Mg2Ge (Fm-3m), Sb on Ge's site by ML-HSE06 (remark: further charges may be stable) -> transition level above valence band (+1/0) 0.52 eV
Ba₃P₆O₆N₈ (#147), S dopant on a N site by ML-HSE06 (remark: further charges may be stable) -> transition level above valence band (+1/0) 3.86 eV